{"formula": "monoclinic Mg6Ag5Zn", "sg": "No. 10", "xc": "ML-DFT-r2SCAN", "shear modulus G [GPa]": 30.6}
{"formula": "Nb2MoOs", "sg": "F-43m", "xc": "ML-DFT-r2SCAN", "shear modulus G [GPa]": 117}
{"formula": "tetragonal ThCo2As2", "sg": "No. 129", "xc": "ML-DFT-r2SCAN", "shear modulus G [GPa]": 80}
{"formula": "monoclinic Cs2TlFe3F12", "sg": "No. 8", "xc": "ML-r²SCAN+U", "shear modulus G [GPa]": 20.2}
{"formula": "orthorhombic VRuRhFe", "sg": "No. 47", "xc": "ML-DFT-r2SCAN", "shear modulus G [GPa]": 99}
{"formula": "tetragonal Cu6Ge3Bi2SbTe13", "sg": "No. 123", "xc": "ML-r²SCAN+rVV10", "shear modulus G [GPa]": 23.8}
{"formula": "cubic Zr36BiRuN27O10", "sg": "No. 216", "xc": "ML-DFT-r2SCAN", "shear modulus G [GPa]": 124}
{"formula": "triclinic Ti2O(PO4)2", "sg": "No. 2", "xc": "ML-DFT-r2SCAN", "shear modulus G [GPa]": 40.6}
{"formula": "NpPuO6Br2", "sg": "P-6", "xc": "ML-DFT-r2SCAN", "shear modulus G [GPa]": 17.8}
{"formula": "triclinic MgTi3N4", "sg": "No. 2", "xc": "ML-r²SCAN+rVV10", "shear modulus G [GPa]": 199}
{"formula": "Mg7ZrZn21Ga3Au32", "sg": "Im-3m", "xc": "ML-DFT-r2SCAN", "shear modulus G [GPa]": 27.3}
{"formula": "trigonal Hf8Al4CAs3", "sg": "No. 164", "xc": "ML-r²SCAN+rVV10", "shear modulus G [GPa]": 80}
{"formula": "tetragonal Cs6ScTiPd15", "sg": "No. 123", "xc": "ML-DFT-r2SCAN", "shear modulus G [GPa]": 14.1}
{"formula": "cubic Zr3NbN", "sg": "No. 221", "xc": "ML-DFT-r2SCAN", "shear modulus G [GPa]": 81}
{"formula": "tetragonal Y2W2N3", "sg": "No. 139", "xc": "ML-DFT-r2SCAN", "shear modulus G [GPa]": 135}
{"formula": "cubic Ni2CuRu", "sg": "No. 225", "xc": "ML-DFT-r2SCAN", "shear modulus G [GPa]": 82}
{"formula": "triclinic Si7H12N6", "sg": "No. 2", "xc": "ML-r²SCAN+rVV10", "shear modulus G [GPa]": 8.6}
{"formula": "orthorhombic Cu3Pd4In4", "sg": "No. 71", "xc": "ML-DFT-r2SCAN", "shear modulus G [GPa]": 32.6}
{"formula": "rhombohedral PdGeTe3", "sg": "No. 160", "xc": "ML-r²SCAN+U+rVV10", "shear modulus G [GPa]": 17.1}
{"formula": "monoclinic S6PdIn3", "sg": "No. 11", "xc": "ML-r²SCAN+rVV10", "shear modulus G [GPa]": 21.3}
{"formula": "K2CaGeO4", "sg": "I-4", "xc": "ML-DFT-r2SCAN", "shear modulus G [GPa]": 17.4}
{"formula": "cubic SrCaInSn", "sg": "No. 216", "xc": "ML-DFT-r2SCAN", "shear modulus G [GPa]": 19.2}
{"formula": "orthorhombic CuSbSe", "sg": "No. 62", "xc": "ML-r²SCAN+rVV10", "shear modulus G [GPa]": 23.0}
{"formula": "Mg4Cu2Zn", "sg": "R-3m", "xc": "ML-DFT-r2SCAN", "shear modulus G [GPa]": 30.1}